Estimates, from a fitted model

# ML-estimated volume per atom [Å³]; ML-estimated bulk modulus K [GPa]; ML-estimated highest phonon frequency [wavenumbers]
Al2Pt2O5: 10.14, 257, 764
YYbWO6: 12.43, 154, 867
MnRb2S6Zr2: 25.6, 38.3, 389
Gd2Mn3Na9P7: 22.0, 38.2, 349
NdFe3Dy4O12: 12.16, 176, 672
Sc6Cd3In2Te3Se12: 26.1, 51, 274
Sr2FeCuSO3: 14.80, 97, 596
GaBiH9C3Cl3: 14.71, 10.4, 2887
Gd2CCl2O3: 16.36, 73, 1187
Au2S4O11: 15.29, 17.4, 1232
Nd2As5F21: 15.71, 20.6, 676
Ga6H6N (space group Fm-3): 13.74, 29.7, 2022
orthorhombic CuVTe2 (space group Pmmn): 22.1, 47.2, 256
Ca2Co2As2O: 17.01, 86, 508
K5YbW4O16: 16.22, 58, 968
HoGe3SF13: 15.67, 30.0, 782
Bi1.9Sb0.1S3: 25.1, 36.4, 303
TeIn6Sb4Br6: 33.3, 20.7, 218
CoH5SeBrO5: 11.69, 28.4, 2813
MgGa2GeP4: 21.1, 79, 402
BaGd2CuS5: 22.9, 66, 341
Sr2LuNb0.85Ta0.15Ce0.016O6.032: 13.78, 146, 817
cubic Ni3Pb (space group Pm-3m): 13.46, 148, 238
Ga2SnSiS6 (space group Fdd2): 23.2, 31.0, 578